Properties predicted by machine learning for possibly hypothetical materials

With ML-DD-RSH-CAM, we obtain for a niobium self-interstitial (Nb_i) in NbScO4 in No. 13 (remark: further charges may be stable) a transition level above valence band (0/-1) of 5.1 eV.